Estimates for ideal, clean interfaces

{"formula": "P6̄m2 WC(101̄1)/Pm3̄n Nb₃Te(100)", "xc": "ML-predicted r2SCAN+rVV10", "work of separation [J m⁻²]": 4.23}
{"formula": "I4₁md NbP(101)/P6₃/mmc CuScO₂(101̄0)", "xc": "ML-predicted r2SCAN+rVV10", "remark": "this method failed a lab check: work of separation", "work of separation [J m⁻²]": 1.42}
{"formula": "C2/m Pt₃Si(111̄)/P4/nmm BiOI(001)", "xc": "ML-predicted r2SCAN+rVV10", "remark": "this method failed a lab check: work of separation", "work of separation [J m⁻²]": 0.58}
{"formula": "R3̄m Bi₄Se₃(0001)/I4₁/amd YSi₂(103)", "xc": "ML-predicted r2SCAN+rVV10", "work of separation [J m⁻²]": 0.54}
{"formula": "P63mc AlN(10-10) on Pnnm OsP2(001)", "xc": "ML-predicted r2SCAN+rVV10", "work of separation [J m⁻²]": 2.9}
{"formula": "Fm-3m SrO(100) on P4/nmm NdSF(001)", "xc": "ML-predicted r2SCAN+rVV10", "work of separation [J m⁻²]": 0.51}
{"formula": "Pd(111) on YAlO3(001) (orthorhombic perovskite structure)", "xc": "ML-predicted r2SCAN+rVV10", "remark": "this method failed a lab check: a work of adhesion's change between two substrates", "work of separation [J m⁻²]": 1.5}
{"formula": "Cmcm LaRh(001)/Pnma SnS(100)", "xc": "ML-predicted r2SCAN+rVV10", "remark": "this method failed a lab check: work of separation", "work of separation [J m⁻²]": 1.52}
{"formula": "P4₂/nmc Nb₄O₅(100)/Pbam Ru₅Si₃(010)", "xc": "ML-predicted r2SCAN+rVV10", "work of separation [J m⁻²]": 3.79}
{"formula": "P6/mmm ZrB₂(101̄1)/C2/m SrBi₂O₄(100)", "xc": "ML-predicted r2SCAN+rVV10", "remark": "this method failed a lab check: work of separation", "work of separation [J m⁻²]": 0.94}
{"formula": "P3121 Se(10-10) on Fm-3m PbS(100)", "xc": "ML-predicted r2SCAN+rVV10", "work of separation [J m⁻²]": 0.38}
{"formula": "Im3̄m Nb(100)/Cmcm ZrSi(010)", "xc": "ML-predicted r2SCAN+rVV10", "work of separation [J m⁻²]": 3.51}
{"formula": "Imm2 Cu₂GeTe₃(010)/Fd3̄m ZnAl₂O₄(100)", "xc": "ML-predicted r2SCAN+rVV10", "remark": "this method failed a lab check: work of separation", "work of separation [J m⁻²]": 1.09}
{"formula": "Fm3̄m GeTe(100)/Pm3̄m CsPbBr₃(100)", "xc": "ML-predicted r2SCAN+rVV10", "work of separation [J m⁻²]": 0.41}
{"formula": "P3̄m1 TiSe₂(0001)/Fdd2 Sr₃P₄(100)", "xc": "ML-predicted r2SCAN+rVV10", "remark": "this method failed a lab check: work of separation", "work of separation [J m⁻²]": 0.81}
{"formula": "Pnma ZrGe(010)/P3̄m1 SrMg₂As₂(101̄1)", "xc": "ML-predicted r2SCAN+rVV10", "remark": "this method failed a lab check: work of separation", "work of separation [J m⁻²]": 1.54}